Values estimated by a neural network for possibly hypothetical materials (not simulated directly):

According to ML-r²SCAN+rVV10, Co6SiHg3Ge2Sb8As4 (space group P-1) has a shear modulus of 51 GPa.